# Approximate values from a learned model for real and hypothetical materials

[ML-r²SCAN] Pd2Ca2SiSb (P-6m2, hexagonal): interband ε2 (1.5 eV) = 9.3
[ML-r²SCAN] Ga2Ba3Ge4 (Cmcm, orthorhombic): interband ε2 (1.5 eV) = 12.7
[ML-r²SCAN] Pb4Cu (P4/nbm, tetragonal): interband ε2 (1.5 eV) = 35.0
[ML-r²SCAN] Ru3Ag2VAl2La4 (Cmcm, orthorhombic): interband ε2 (1.5 eV) = 28.0
[ML-r²SCAN] WMgSi3 (I4mm, tetragonal): interband ε2 (1.5 eV) = 17.1
[ML-r²SCAN] MoSiB2 (Amm2, orthorhombic): interband ε2 (1.5 eV) = 16.5
[ML-r²SCAN] La2Si3Ti2 (Cmcm, orthorhombic): interband ε2 (1.5 eV) = 21.9
[ML-r²SCAN] Bi4AuFe5 (I4, tetragonal): interband ε2 (1.5 eV) = 27.9
[ML-r²SCAN] Ga3Rh4La2Ca (P-4m2, tetragonal): interband ε2 (1.5 eV) = 22.2
[ML-r²SCAN] Ra4Sn2F (I4/mmm): interband ε2 (1.5 eV) = 8.7
[ML-r²SCAN] Ga3Ir4Ge4 (Immm): interband ε2 (1.5 eV) = 16.2
[ML-r²SCAN] AlGa2ZrN (P4/mmm, tetragonal): interband ε2 (1.5 eV) = 27.3
[ML-r²SCAN] RhCuCo2Y8 (I4/mmm, tetragonal): interband ε2 (1.5 eV) = 24.4
[ML-r²SCAN] Ca21Ba3GeP7N8 (Pm-3m, cubic): interband ε2 (1.5 eV) = 1.03
[ML-r²SCAN] Zn9Pt2Ba (I4_1/amd, tetragonal): interband ε2 (1.5 eV) = 26.6
[ML-r²SCAN] Ni2IrSr5 (Pbam, orthorhombic): interband ε2 (1.5 eV) = 17.3
[ML-r²SCAN] NiTa2Sb2 (P6_3/mmc, hexagonal): interband ε2 (1.5 eV) = 24.3
[ML-r²SCAN] AlGaZn6Ca2 (C2/m, monoclinic): interband ε2 (1.5 eV) = 26.5
[ML-r²SCAN] TiY3P4 (Cmmm, orthorhombic): interband ε2 (1.5 eV) = 10.0
[ML-r²SCAN] Ga2YSb (P4/mmm, tetragonal): interband ε2 (1.5 eV) = 35.3
[ML-r²SCAN] GaIr2Ni (P4/mmm, tetragonal): interband ε2 (1.5 eV) = 31.8
[ML-r²SCAN] Rh2La2SbP (P6_3/mmc, hexagonal): interband ε2 (1.5 eV) = 16.4
[ML-r²SCAN] Y2GaIr4B4 (Fmmm): interband ε2 (1.5 eV) = 16.5
[ML-r²SCAN] Sc5CuS4 (C2/m, monoclinic): interband ε2 (1.5 eV) = 17.5
[ML-r²SCAN] RuScAs (Pnma, orthorhombic): interband ε2 (1.5 eV) = 22.2
[ML-r²SCAN] PtCuAu (Cmcm, orthorhombic): interband ε2 (1.5 eV) = 23.2
[ML-r²SCAN] PtRuNb5Ti5Ta4 (I-4m2, tetragonal): interband ε2 (1.5 eV) = 28.6
[ML-r²SCAN] Fe53Rh (R32): interband ε2 (1.5 eV) = 22.2
[ML-r²SCAN] Ti2RuPd (Amm2): interband ε2 (1.5 eV) = 28.5
[ML-r2SCAN+rVV10] Sn3PSe2 (I4/mmm, tetragonal): interband ε2 (1.5 eV) = 25.2
[ML-r²SCAN] Rh12Hf3Sc (P4/mmm, tetragonal): interband ε2 (1.5 eV) = 42.3
[ML-r²SCAN] Ti2Ta12Mg3Hf6 (Fd-3m, cubic): interband ε2 (1.5 eV) = 29.4